A fitted model's guesses:

crystal  symmetry  system  theory  remark  result
strontium hexafluorozirconate  Cmme  F self-interstitial  ML-r²SCAN with HSE06 band edges  further charges may be stable  transition level above valence band (+1/0) 1.08 eV
ZrZnCuSbS4  I-42m  temp. 300 K  ML-r²SCAN+rVV10  -  isotopically pure lattice thermal conductivity 2.16 W/(m K)
amorphous Si0.74Ti0.26O2  -  -  ML-r²SCAN+rVV10  a learned potential made the glass  formation energy -3.03 eV/atom
AgSnSe2  P4/mmm  -  ML-DFT-r2SCAN  -  plasma frequency 4.90 eV
Cs2Ca4Sn2O7  Pmmn  -  ML-DFT-r2SCAN  -  mean lattice thermal conductivity with one isotope of each element at 300 K by the Boltzmann equation in r2SCAN 2.62 W/(m K)
junction between AlGaN (12.5% Al) and InGaN (25% In) on ZnO(0001)  -  -  ML-HSE06 + SOC  this method failed a lab check  electron barrier from the first layer into the second -0.74 eV
Ca2CuUS5  Cmc2_1  -  ML-DFT-r2SCAN  -  estimated band gap 0.33 eV
Ce3Ru4Al12  Amm2  -  ML-DFT-r2SCAN  -  estimated band gap 0.00 eV
Li2IrCuH6  P-3m1  -  ML-DFT-r2SCAN  -  estimated band gap 1.33 eV
Ba-doped Ta at 800 K  -  -  ML-DFT-r2SCAN  -  free energy of segregation to grain boundaries -1.67 eV
amorphous Te0.64Zn0.27Si0.09O1.73  -  -  ML-r²SCAN+rVV10  a learned potential made the glass  Young's modulus 49.0 GPa
C4H8Cl2NpO3  C2/c  -  ML-DFT-r2SCAN  -  mean linear thermal expansion at 300 K 24.1 ppm/K
Al0.5Ga0.5N/Mg0.25Cd0.125Zn0.625O on GaN(0001)  -  -  ML-HSE06 + SOC  this method failed a lab check  hole barrier from the first layer into the second -0.23 eV
Pt2IrGe6  P-31m  -  ML-r²SCAN+rVV10  -  plasma frequency 4.64 eV
SrLa5BiSe7  P1  Bi-on-Sr antisite, defect formation energy minimized over growth conditions  ML-r²SCAN with HSE06 band edges  further charges may be stable  formation energy with Fermi level in mid gap 1.22 eV
Hg in Ta at 800 K  -  -  ML-DFT-r2SCAN  -  free energy of segregation to grain boundaries -0.48 eV
F-43m GaSb(110) on Fm-3m PbTe(100), fit 2  -  -  ML-r²SCAN+rVV10 with HSE06 band edges  -  valence offset (film less substrate) 0.59 eV
YTi3GaS5  Fddd  -  ML-r²SCAN+rVV10  -  estimated band gap 0.00 eV
BeAlSiSe2N  Cc  temp. 300 K  ML-DFT-r2SCAN  -  isotopically pure lattice thermal conductivity 28.3 W/(m K)
tetragonal Zr2Si(101)/hexagonal Ru(0001) interface  -  -  ML-r²SCAN+rVV10  this method failed a lab check  work of separation 4.27 J/m²
zinc sulfide  F-43m  N dopant on a S site  ML-r²SCAN with HSE06 band edges  further charges may be stable  transition level above valence band (0/-1) 0.37 eV
amorphous Ti68Si32 oxynitride with 11% N  -  -  ML-DFT-HSE06  a learned potential made the glass  estimated gap with tail states 3.37 eV
gallium(II) sulfide(010) slab  Iba2  -  ML-r²SCAN+rVV10  -  ionization potential 6.21 eV
Fm-3m NaF(100) on Pnma La2TiO5(001)  -  -  ML-r²SCAN+rVV10 with HSE06 band edges  -  valence offset (film less substrate) -2.78 eV